Estimates from a network trained on simulations for possibly hypothetical materials:

Task: estimate the ML-r²SCAN+rVV10 with HSE06 band edges result for a film of cubic Sr3SnO (100) on tetragonal barium peroxide (001) (remark: this method failed a lab check).
Answer: electron barrier 1.04 eV

Q: What does ML-r2SCAN give for Fe and N on each other's sites in Fe3N (triiron nitride) (Pm-3n, No. 223) (charge: 0)?
A: The energy to exchange two nearby atoms is 5.59 eV.

Task: estimate the ML-r²SCAN+rVV10 result for the (31-1) surface plane of Cr5F2O14 (Cm, No. 8).
Answer: ionization energy 8.76 eV

Q: What does ML-r²SCAN with HSE06 band edges give for the H interstitial in Cu2CdGeS4 (copper cadmium germanium sulfide) (Pmn2_1, No. 31) (in the growth limit that most favours this defect) (remark: further charges may be stable)?
A: The formation energy with Fermi level in mid gap is 1.73 eV.

Q: What does ML-r2SCAN give for amorphous Co71Ta22B7 (remark: a learned potential made the glass; the modulus is about 15% above a fully relaxed glass's)?
A: The Young's modulus is 173 GPa.

Q: What does ML-r2SCAN give for the (101) surface plane of B2SeTi5 (I4/mcm, No. 140)?
A: The work function is 3.47 eV.

Task: estimate the ML-r²SCAN+rVV10 result for Cu2HgSnTe4 (I-4, No. 82).
Answer: plasma frequency 0.51 eV

Q: What does ML-r²SCAN+rVV10 with HSE06 band edges give for bismuth (0001) deposited on thorium dioxide (111)?
A: The electron barrier is 3.07 eV.

Q: What does ML-r2SCAN give for the (100) surface plane of O6Ti2Zr (P2_1/c, No. 14)?
A: The ionization energy is 7.80 eV.

Q: What does ML-r²SCAN+rVV10 with HSE06 band edges give for Pbca ZnSb(001) on R-3m SrCN2(01-12)?
A: The valence offset (film less substrate) is 1.99 eV.

Q: What does ML-r2SCAN give for platinum dibismuthide/silicon (110)?
A: The interface energy is 0.47 J/m².

Q: What does ML-r²SCAN+rVV10 give for La8OP3Se4 (R-3m, No. 166)?
A: The energy of formation is -2.24 eV/atom.

Q: What does ML-r²SCAN+U give for the (100) surface plane of La2MoO6Sr (P2_1/c, No. 14) (from the bulk band edges)?
A: The ionization energy is 2.99 eV.

Q: What does ML-r²SCAN+rVV10 give for amorphous Ti60Zr31Nb9 oxide (remark: a learned potential made the glass)?
A: The density is 4.55 g/cm³.

Task: estimate the ML-r²SCAN+U result for CaMn3S6 (P2_1/c, No. 14).
Answer: predicted band gap 0.26 eV

Q: What does ML-r²SCAN, quasi-harmonic to first order give for Cu3KNaS6Zr (P2_1, No. 4)?
A: The mean linear thermal expansion at 300 K by r2SCAN is 20.0 10⁻⁶/K.

Q: What does ML-r2SCAN give for the (100) surface of Ti5Se4 (I4/m)?
A: The work function is 3.61 eV.

Q: What does ML-r2SCAN give for the (121) surface plane of orthorhombic SRO?
A: The work function is 4.48 eV.

Task: estimate the ML-r2SCAN result for ScAl3 (scandium trialuminide) (P6_3/mmc, No. 194).
Answer: predicted band gap 0.00 eV

Q: What does ML-r²SCAN+rVV10 with HSE06 band edges give for a film of TaBi (10-10) [P-6m2] on cubic zinc oxide (100) (remark: this method failed a lab check)?
A: The electron barrier is 0.89 eV.

Q: What does ML-r²SCAN with HSE06 band edges give for a Zn vacancy in Ba3O6PdZn (R-3c, No. 167) (remark: further charges may be stable)?
A: The transition level above valence band (0/-1) is 0.95 eV.

Q: What does ML-r²SCAN+rVV10 give for the (11-20) surface plane of ordered MgTe0.8Se0.2 (P3m1, No. 156) (from the bulk band edges)?
A: The ionization energy is 5.93 eV.

Task: estimate the ML-r2SCAN result for C3Lu10O4S3Sc (P3m1, No. 156).
Answer: plasma frequency 3.08 eV

Task: estimate the ML-r²SCAN with HSE06 band edges result for Br on O's site in NiSe2O7 (P21) (remark: further charges may be stable).
Answer: transition level above valence band (+1/0) 2.39 eV